- (012)-oriented Zr3TiO8 surface [P-1, #2], from the bulk band edges: ML-HSE06 ionization potential 7.57 eV
- glassy silicon strontium lutetium boron oxynitride (Si0.59Sr0.22Lu0.11B0.08O0.504N0.788): ML-r2SCAN (remark: a learned potential made the glass) static dielectric constant 10.1